These calculated values have been blurred a little, so none is exact.

For the Eb (positive if bound) for Ga_Si^-1 + Se_Si^+2 ⇌ (Ga_Si–Se_Si)^+1 for the Ga_Si–Se_Si center in silicon, the approximate hybrid DFT (HSE06) value is about 1.43 eV.
For the O_Se–Re_W center in 2H-tungsten diselenide (P63/mmc) (remark: the donor level of Re_W is probably too deep), the Eb (positive if bound) for O_Se^0 + Re_W^0 ⇌ (O_Se–Re_W)^0 at the approximate DFT (r2SCAN) level of theory is -0.16 eV.
For the N_O–P_Si center in hafnon (hafnium silicate) (remark: N_O–P_Si(-4) has rearranged away from the named sites; some electrons of N_O–P_Si(-4) may be the host's own; some electrons of P_Si(-3) may be the host's own), the Eb (positive if bound) for N_O^-1 + P_Si^-3 ⇌ (N_O–P_Si)^-4 at the approximate PBE0 level of theory is about -0.75 eV.
Applied to the Mg_Hf–Ta_Hf center in hafnium oxide (Pca21) (remark: the host may rearrange around Mg_Hf–Ta_Hf(+2); a lower state of Mg_Hf–Ta_Hf(+2) may be missing; the host may rearrange around Mg_Hf(+1)), approximate DFT (r2SCAN) gives the Eb (positive if bound) for Mg_Hf^+1 + Ta_Hf^+1 ⇌ (Mg_Hf–Ta_Hf)^+2 as 0.3 eV.
According to approximate DFT (r2SCAN), the Eb (positive if bound) for C_O^0 + C_O^0 ⇌ (C_O–C_O)^0 for C on O's site next to C on O's site in HfO2 (Pca21) (remark: a level of C_O–C_O may be missing) equals 5.1 eV.
The Eb (positive if bound) for Fermi level at the conduction band minimum for the In_Cd–P_Te center in cadmium telluride, according to approximate hybrid DFT (HSE06), is 0.73 eV.
The approximate hybrid DFT (HSE06) functional places the Eb (positive if bound) for Fermi level in the middle of the gap for the V_Hf–V_O center in hafnium oxide (Pca21) (remark: v_Hf(-4) may not be converged; v_Hf can rearrange into a lower defect) at about 3.3 eV.
Estimated Eb (positive if bound) for V_O^0 + H_i^-1 ⇌ (V_O–H_i)^-1 for a vacancy of O next to interstitial H in alpha-quartz GeO2 (P3121) (remark: the host may rearrange around H_i(-1)) (approximate hybrid DFT (HSE06)): about 0.35 eV.
Approximate hybrid DFT (HSE06) puts the Eb (positive if bound) for Fermi level at the valence band maximum for the S_N–S_N center in aluminum nitride at about -0.5 eV.
This section concerns the La_Hf–Zr_Hf center in o-hafnium oxide (Pca21) (remark: the host may rearrange around La_Hf–Zr_Hf(+2); the host may rearrange around La_Hf(+2)), whose Eb (positive if bound) for La_Hf^+2 + Zr_Hf^0 ⇌ (La_Hf–Zr_Hf)^+2 in approximate DFT (r2SCAN) is 0.05 eV.
For Be on Si's site next to Ge on Si's site in 4H-SiC (P63mc), the Eb (positive if bound) for Be_Si^0 + Ge_Si^0 ⇌ (Be_Si–Ge_Si)^0 at the approximate DFT (r2SCAN) level of theory is 0.42 eV.
Approximate DFT (r2SCAN) predicts the Eb (positive if bound) for N_O^+1 + Ti_Hf^0 ⇌ (N_O–Ti_Hf)^+1 for the N_O–Ti_Hf center in ordered Hf0.5Zr0.5O2 (Pc, chemically ordered alloy) to be 1.02 eV.
Applied to the C_As–V_As center in aluminum arsenide, approximate hybrid DFT (HSE06) gives the Eb (positive if bound) for C_As^-1 + V_As^+1 ⇌ (C_As–V_As)^0 as about 0.57 eV.
Approximate hybrid DFT (HSE06) puts the Eb (positive if bound) for Fermi level at the valence band maximum for the Be_C–C_i center in cubic diamond (carbon) (remark: Be_C–C_i(+2) has rearranged away from the named sites) at about 10.75 eV.
Next is the In_Ga–V_Ga center in gallium arsenide (remark: In_Ga–v_Ga can rearrange into a lower defect; v_Ga can rearrange into a lower defect), where approximate DFT (r2SCAN) puts the Eb (positive if bound) for In_Ga^0 + V_Ga^-3 ⇌ (In_Ga–V_Ga)^-3 at about -0.17 eV.
Approximate PBE0 puts the Eb (positive if bound) for O_N^+1 + V_N^+3 ⇌ (O_N–V_N)^+4 for the O_N–V_N center in aluminum nitride (remark: O_N–v_N(+4) may not be converged) at -1.3 eV.
